Calculated results with some random noise added

Crystal  Symmetry  System  Functional  Remark  Result
MgO  Fm-3m  migration of interstitial Cl, rock-salt, charge +1  approximate r2SCAN  -  rate-limiting migration barrier (in all three dimensions) 1.76 eV
bcc Ta  -  Si_Ta with a neighbouring V_Ta  approximate r2SCAN  -  migration enthalpy (in all three dimensions) 1.1 eV
Al2O3  C2/m  C migration by the vacancy mechanism, θ-phase, on O's site, paired with a vacancy of O, charge 0  approximate HSE06  r2SCAN's barrier changed by +0.39 eV from the smaller supercell to the larger, so it may not be converged in the cell's size  migration barrier (along [0 1 0]) 3.28 eV
Si  -  O_Si-V_Si pair with charge -1, diamond-cubic, unpaired electrons: 1  approximate HSE06  The program warned of excitonic_instability at the lowest form or on the highest hop, so an electronic state may not be the lowest; In HSE06 the form with 3 unpaired electrons is 0.09 eV lower, and its own barrier is 2.28 eV  activation energy for migration (in all three dimensions) 1.81 eV
orthorhombic Si2N2O  -  Ge_i carrying total charge +2  approximate r2SCAN  -  migration enthalpy (along [0 0 1]) 0.69 eV